crystal  space group  case  method  work function φ [eV]
tetragonal La2Ir2Sn  P4/mbm  (100) surface plane  ML-r2SCAN+rVV10  3.1
orthorhombic NbRu3P2  Pmc21  (102) surface plane  ML-r²SCAN  4.4
cubic LaCuGa  P213  (110) surface plane  ML-r2SCAN+rVV10  2.8
cubic VB6  Pm-3m  (110) surface plane  ML-r²SCAN  4.7
Zn5Cr7Ga3Mo7W42  Cm  (010) surface  ML-r²SCAN  4.7
monoclinic Pt3GeSe5  Cm  (001) surface plane  ML-r2SCAN+rVV10  5.3
orthorhombic SmCo2P2  Pnma  (011) surface plane  ML-r2SCAN+rVV10  3.7
YPd4Ge2  P42/mnm  (201) surface  ML-r²SCAN  4.2
orthorhombic CrNi2Ir  Pmmn  (001) surface plane  ML-r²SCAN  4.9
hexagonal CrPdSi  P-62m  (11-20) surface plane  ML-r²SCAN  4.5
tetragonal Zr2TaSi2  P4/mbm  (310) surface plane  ML-r²SCAN  4.0
rhombohedral Zn3Ni4  R-3  (4-3-11) surface plane  ML-r2SCAN+rVV10  4.8
orthorhombic W2Cd  Cmme  (221) surface plane  ML-r²SCAN  4.5
tetragonal La4Co3Zn  I4/mmm  (101) surface plane  ML-r²SCAN  2.7
Ir3PdGe4  Pm  (12-1) surface  ML-r²SCAN  4.8
monoclinic ordered Y3PTe0.5Se1.5  C2/m  (112) surface plane  ML-r²SCAN  2.7